Learned estimates of DFT results:

Crystal  Space group  System  Theory  Remark  Ionization potential (IP) [eV]
(0001)-oriented Ta2Mg4O9 surface  P6_3/m  from the bulk band edges  ML-r²SCAN  -  5.78
(102)-oriented CdPr2BaS5 surface  I4/mcm  from the bulk band edges  ML-HSE  4f levels left out  5.51
(10-17)-oriented AlCuP2Se6 surface  R3  from the bulk band edges  ML-HSE  -  6.17
(100)-oriented MoCrRb2Fr2O8 surface  P2_1  from the bulk band edges  ML-HSE  -  6.18
(0001)-oriented Al4CdP4Se surface  R3m  from the bulk band edges  ML-HSE  -  5.32
Lu3Ga5S12  P21/m  (001) surface, from the bulk band edges  ML-HSE  -  7.00
(001)-oriented C5H3ClCuNS surface  P2_1/c  from the bulk band edges  ML-r2SCAN+rVV10  -  4.49
ferrous chromate (FeCrO4)  Cmcm  (011)-oriented surface, from the bulk band edges  ML-r2SCAN+U  -  6.72
(010)-oriented Zn2MgTe3 surface  Imm2  from the bulk band edges  ML-r2SCAN+rVV10  -  5.66
(105)-oriented CoZn2Ba2O2Se2 surface  I4/mmm  from the bulk band edges  ML-r²SCAN  -  3.50
RaSr2O3  Immm  (010) surface, from the bulk band edges  ML-r²SCAN  -  3.41
(11-1)-oriented NpK2O2Br4 surface  C2/m  from the bulk band edges  ML-r2SCAN+U  -  6.64
Cd2ScTaO6  P21/c  (001) surface, from the bulk band edges  ML-HSE  -  6.76
(001)-oriented FeMg2Sr3N7 surface  P2_1/c  from the bulk band edges  ML-r²SCAN  -  2.48
(001)-oriented VLiInF6 surface  C2/c  from the bulk band edges  ML-r2SCAN+U  -  4.79
In2Te2Se  Imm2  (010) surface, from the bulk band edges  ML-HSE  -  5.97
(010)-oriented YAsO2C surface  Cmc2_1  from the bulk band edges  ML-HSE  -  6.23
(100)-oriented Au8PbCuTl4DySe9 surface  P-1  from the bulk band edges  ML-HSE  4f levels left out  5.18
(11-20)-oriented ordered Mg0.5Hg0.5S surface  P3m1  from the bulk band edges  ML-r²SCAN  -  5.93
(10-10)-oriented AgLaSrO3 surface  P-6m2  from the bulk band edges  ML-r²SCAN  -  4.66
(0001)-oriented Zr3MnO8 surface  R-3m  from the bulk band edges  ML-HSE  -  8.36
(10-12)-oriented AlMgLa3S7 surface  P6_3  from the bulk band edges  ML-r²SCAN  -  5.29
(203)-oriented PbCs2O2 surface  P-1  from the bulk band edges  ML-r²SCAN  -  2.95
(001)-oriented Ba4As2O surface  I4/mmm  from the bulk band edges  ML-HSE  -  3.37